Estimated by a model fitted to DFT

[ML-HSE06] quartz-type GeO2, complex of Sn on the Ge site and interstitial Be: binding energy associated with Sn_Ge(0) + Be_i(0) → Sn_Ge–Be_i(0) = 1.12 eV
[ML-HSE06] α-Al2O3, first-neighbour pair formed by Fe substituting for Al and C at a site normally held by Al: pair binding energy (C_Al(+1) + Fe_Al(+1) → C_Al–Fe_Al(+2)) = 0.58 eV
[ML-predicted HSE06] silicon, V_Si defect and Ge substituting for Si side by side (remark: shallow levels aren't counted): CBM-referenced depth of ε(0/-1) = 0.43 eV
[estimated HSE06] beta-Si3N4, single Be atom replacing Si and one Al atom in place of a host Si atom side by side (remark: shallow levels aren't counted): transition level above valence band (+1/0) = 0.08 eV
[ML-estimated HSE06] BN, Pt(i) in charge state +2, hexagonal: long-range migration barrier = 0.69 eV
[estimated HSE06] zinc-blende ZnS, one B atom in place of a host Zn atom immediately neighbouring Ti at a site normally held by Zn: binding energy (positive if they attract) (B_Zn(+1) + Ti_Zn(0) → B_Zn–Ti_Zn(+1)) = 0.3 eV
[ML-predicted HSE06] germanium, K_i interstitial beside a S atom occupying a Ge site: stabilization energy of the pair in S_Ge(0) + K_i(+1) + e⁻ → S_Ge–K_i(0) = 0.7 eV
[estimated HSE06] wurtzite AlN [P63mc], iron on the aluminum site paired with substitutional silicon on the aluminum sublattice: binding energy (positive if they attract) (between neutral defects) = 2.9 eV